Machine-learning estimates, not calculations

4H-carborundum, Ti–Ta complex (Ti_Si–Ta_Si) by ML-estimated HSE06 (remark: shallow levels aren't counted) => E_CBM - E(0/+1) 0.98 eV
argutite (germanium(IV) oxide), N–Li complex (N_O–Li_Ge) by ML-estimated HSE06 (remark: shallow levels aren't counted) => E_CBM - E(0/+2) 2.05 eV
monoclinic zirconium(IV) oxide (space group P2₁/c), Ni–Nb complex (Niᵢ–Nb_Zr) by ML-predicted HSE06 (remark: shallow levels aren't counted) => E_CBM - E(+1/+2) 2.33 eV
wurtzite gallium mononitride (space group P6₃mc), Na–Cl complex (Naᵢ–Clᵢ) by ML-estimated HSE06 (remark: shallow levels aren't counted) => E_CBM - E(+1/+2) 1.24 eV